Surrogate-model predictions

ScSe (100) [Fm-3m] grown on Ni₃N (0001) [P6₃22] / ML-r2SCAN+rVV10 / ideal work of separation (W_sep) 2.72 J m⁻²
Rb₂SnCl₆ (110) [Fm-3m] grown on Sr₃GeO (100) [Pnma] / ML-r2SCAN+rVV10 / ideal work of separation (W_sep) 1.4 J m⁻²
PtIn₂ (110) [Fm-3m] grown on Zn (0001) [P6₃/mmc] / ML-r2SCAN+rVV10 / ideal work of separation (W_sep) 1.48 J m⁻²
P63/mmc InSe(0001) on Pnma PbBr2(001) / ML-r2SCAN+rVV10 / ideal work of separation (W_sep) 0.19 J m⁻²
NbP (103) [I4₁md] grown on Ti₂InN (10-10) [P6₃/mmc] / ML-r2SCAN+rVV10 / ideal work of separation (W_sep) 1.94 J m⁻²
CoSi (001) (FeSi type) with a W (110) overlayer / ML-r2SCAN+rVV10 (remark: this method has passed no lab check, and failed one on pairs that react) / separation work 4.79 J m⁻²
VSi-terminated V₃Si (001) (A15 type) with a Ni (111) overlayer / ML-r2SCAN+rVV10 (remark: this method has passed no lab check, and failed one on pairs that react) / separation work 4.94 J m⁻²
Er (0001) [P6₃/mmc] grown on BaGeF₆ (11-20) [R-3m] / ML-r2SCAN+rVV10 (remark: this method failed a lab check: work of separation) / ideal work of separation (W_sep) 2.96 J m⁻²